Estimated by a model fitted to DFT

{"compound": "hexagonal MgB2 (0001)/orthorhombic Ir2Si (001) interface", "method": "ML-estimated r2SCAN+rVV10", "work of separation [J/m2]": 3.88}